{"compound": "MgY2Te4", "space_group": "Pnma", "method": "ML-r²SCAN+rVV10", "formation enthalpy [eV/atom]": -1.47}
{"compound": "amorphous Al29In4Se67", "method": "ML-r²SCAN+rVV10", "remark": "a learned potential made the glass", "formation energy relative to the pure elements [eV/atom]": -0.69}
{"compound": "Li7NbS6", "space_group": "Pc", "method": "ML-r²SCAN", "electron band mass [m_0]": 2.66}
{"compound": "KLaIBr6", "space_group": "P1", "method": "ML-r²SCAN+rVV10", "effective mass of holes [m_0]": 7.5}
{"compound": "KFeO2", "space_group": "Pbca", "system": "neutral Fe vacancy, Fe-rich", "method": "ML-r²SCAN", "defect formation energy [eV]": 6.72}
{"compound": "Zr2V2Ir2SeS10", "space_group": "P-31m", "method": "ML-r²SCAN", "shear modulus of elasticity [GPa]": 25.6}
{"compound": "β-Al0.5In0.25Ga1.25O3/β-AlIn0.5Ga0.5O3 on β-Ga2O3(−201)", "method": "an ML model of a dielectric-dependent hybrid with spin–orbit coupling", "remark": "this method failed a lab check", "E_c(β-AlIn0.5Ga0.5O3) - E_c(β-Al0.5In0.25Ga1.25O3) [eV]": 0.03}
{"compound": "FeNIrTi", "space_group": "P21/m", "system": "(100) surface", "method": "ML-r²SCAN", "electron work function [eV]": 4.00}
{"compound": "Li3Mg2TaO6", "space_group": "C2/m", "method": "ML-r²SCAN", "effective mass of holes [m_0]": 2.31}
{"compound": "YSi3 (114)", "space_group": "I4/mmm", "method": "ML-r²SCAN", "electron work function [eV]": 3.98}
{"compound": "Ca35Sn5Sb32Se8", "space_group": "P21", "method": "ML-HSE06", "optical permittivity ε_opt": 10.6}
{"compound": "Cs2LuAgBr6", "space_group": "Fm-3m", "method": "ML-r²SCAN+rVV10", "effective mass of holes [m_0]": 0.91}
{"compound": "RaZnF4", "space_group": "Cmc21", "system": "interstitial F", "method": "ML-HSE06", "remark": "further charges may be stable", "charge-state transition level (0/-) referenced to the VBM [eV]": 1.21}
{"compound": "non-crystalline Si0.63Ti0.37O1.263N0.491", "method": "ML-r²SCAN", "remark": "a learned potential made the glass", "estimated energy gap including band tails [eV]": 2.02}
{"compound": "cubic ScAl3(100)/cubic K2Se(111) interface", "method": "ML-r²SCAN+rVV10 with HSE06 band edges", "remark": "this method failed a lab check", "E_c − E_F at the interface [eV]": 0.59}
{"compound": "amorphous W71Ni29 oxynitride with 51% N", "method": "ML-r²SCAN+rVV10", "remark": "a learned potential made the glass", "material density [g/cm3]": 7.89}
{"compound": "HfSiS contact to single-layer HfSe2", "method": "ML-r²SCAN+rVV10", "unrelaxed work of adhesion [J m⁻²]": 0.27}
{"compound": "NaRh(SO4)2", "space_group": "C2/m", "method": "ML-r²SCAN+rVV10", "electron band mass [m_0]": 1.99}
{"compound": "Rb2Ti4O9", "space_group": "P21/m", "method": "ML-HSE06", "estimated energy band gap [eV]": 4.89}
{"compound": "ScInS2", "space_group": "C2/c", "method": "ML-r²SCAN", "remark": "without LO-TO splitting", "top zone-centre optical mode [cm-1]": 322}
{"compound": "LaxY1−xInO3 (x = 0.5)–La0.5Bi0.5Ga0.25Sc0.75O3 heterointerface grown on BaHf0.25Ti0.75O3(001)", "method": "an ML model of a dielectric-dependent hybrid with spin–orbit coupling", "remark": "this method failed a lab check", "E_v(La0.5Y0.5InO3) - E_v(La0.5Bi0.5Ga0.25Sc0.75O3) [eV]": -0.65}
{"compound": "Li6As4O13", "space_group": "C2/m", "method": "ML-r²SCAN", "total (electronic + ionic) dielectric constant": 8.5}
{"compound": "CaY2Te4As4Se2 (0001)", "space_group": "P-31c", "method": "ML-r²SCAN", "specific surface energy [J m⁻²]": 0.04}
{"compound": "Cs2NaBiBr6", "space_group": "P2_1/c", "method": "ML-r²SCAN+rVV10", "electron band mass [m_0]": 0.88}
{"compound": "non-crystalline (ZrO2)0.856(La2O3)0.07(TiO2)0.075", "method": "ML-r²SCAN", "remark": "a learned potential made the glass", "static dielectric constant ε_0": 24.3}
{"compound": "cubic VFeSb(110)/rhombohedral SrNiF6(11-20) interface", "method": "ML-r²SCAN+rVV10", "remark": "this method failed a lab check", "ideal work of separation (W_sep) [J m⁻²]": 3.30}
{"compound": "ThSiS4", "space_group": "I4_1/amd", "system": "point defect Th_S, Δμ at the growth limit of lowest defect ΔH_f", "method": "ML-r²SCAN with HSE06 band edges", "remark": "further charges may be stable", "midgap formation energy [eV]": 3.73}
{"compound": "Sb2O2S", "space_group": "P-3m1", "method": "ML-r²SCAN", "B_0 [GPa]": 38.9}
{"compound": "Ca3MgHf3ZrO12 (210)", "space_group": "P1", "method": "ML-r²SCAN", "ionization energy [eV]": 5.75}
{"compound": "amorphous HfSiO4 with a HfY metal gate", "method": "ML-r²SCAN", "remark": "a learned potential made the glass", "unrelaxed W_sep [J m⁻²]": 2.91}
{"compound": "KPr2(SeO4)2F3", "space_group": "P3m1", "method": "ML-r²SCAN", "total (electronic + ionic) dielectric constant": 9.1}
{"compound": "orthorhombic Pd2B(101)/triclinic HfZrO4(001) [baddeleyite (001)] interface", "method": "ML-r²SCAN+rVV10 with HSE06 band edges", "remark": "this method failed a lab check", "E_c − E_F at the interface [eV]": 1.71}